A machine-learned model estimated all of the following values to approximate the stated functional; they are not calculations or measurements. Some random noise has been added.

For a defect pair in ZrSiO4 (I41/amd) with substitutional Sb on the Si site next to the Y_Zr substitutional defect, we find the estimated HSE06 neutral complex binding energy to be 5.39 eV.
In estimated HSE06, the pair dissociation energy (energy needed to split the neutral pair into isolated neutral defects) associated with one Hf atom in an interstitial position and one P atom in place of a host O atom in adjacent positions in the zircon, ZrSiO4 lattice is 5.21 eV.
Using estimated HSE06, we find that the pair binding energy (energy of the isolated neutral defects minus that of the neutral pair) for the first-neighbour pair formed by the F interstitial and an extra S atom between lattice sites in zinc-blende GaAs is about 1.4 eV.
The value we adopt for the estimated HSE06 neutral-pair binding energy of the N-on-Sb substitution as a nearest neighbour of one Bi atom in place of a host Sb atom in zinc-blende GaSb is 0.6 eV.
We consider the Ca-on-W substitution and substitutional Ca on the W site side by side in bulk 2H-WSe2, for which the estimated HSE06 binding energy (separated minus paired, all defects neutral) is 0.0 eV.
For interstitial Fe immediately neighbouring As occupying one O site in HfZrO4, the binding energy (neutral pair relative to its separate neutral parts, positive if bound) at the estimated HSE06 level of theory is about 2.95 eV.
Note that the estimated HSE06 pair dissociation energy (energy needed to split the neutral pair into isolated neutral defects) for one Cl atom in place of a host F atom directly beside an interstitial O atom in CaF2 is 0.6 eV.
Modelling the nearest-neighbour pair of Al substituting for Si and the Ti-on-Si substitution in hafnon, HfSiO4 with estimated HSE06, one finds that the pair binding strength (energy by which the neutral pair lies below its separate neutral constituents) is about 0.4 eV.
With exchange and correlation described by estimated HSE06, the pairing energy (isolated neutral defects minus neutral pair, positive if bound) for the nearest-neighbour configuration of one C atom in place of a host S atom and Pt at a site normally held by Mo in bulk 2H-MoS2 is 1.4 eV.
The estimated HSE06 prediction for the defect-pair binding energy (all species neutral, positive for attraction) of the 1NN complex of interstitial Au with one W atom in place of a host Sn atom in SnO2 (P42/mnm) is -0.1 eV.
Result for an interstitial Cl atom next to an extra Al atom between lattice sites in anatase TiO2, estimated HSE06 level, complex binding energy (sum of the two neutral formation energies minus that of the neutral pair): 3.4 eV.
Estimated binding energy (separated minus paired, all defects neutral) for one F atom in an interstitial position as a nearest neighbour of a single Ta interstitial in La2O3 (P-3m1) (estimated HSE06): about 3.8 eV.
Result for an interstitial W atom immediately neighbouring B at an interstitial site in GaP (F-43m), estimated HSE06 level, defect binding energy (pair and separate parts all uncharged, positive means bound): about 2.1 eV.
We report the estimated HSE06 pair stabilization energy (energy saved by combining two neutral defects into a neutral complex) for a single F interstitial with a single Ta interstitial as its nearest neighbour in hafnon, HfSiO4 as 5.66 eV.
The estimated HSE06 data give the pair dissociation energy (energy needed to split the neutral pair into isolated neutral defects) for the S_i defect and the P-on-Ga substitution side by side in β-Ga2O3 as 1.4 eV.
When hafnon, HfSiO4 containing As on the O sublattice and Cd on the Si sublattice as nearest neighbours is treated with estimated HSE06, the pair dissociation energy (energy needed to split the neutral pair into isolated neutral defects) is 4.5 eV.
According to estimated HSE06, the neutral-state binding energy for bixbyite Sc2O3 with a single Br atom replacing O sitting right next to substitutional Cl on the O site equals about -0.28 eV.
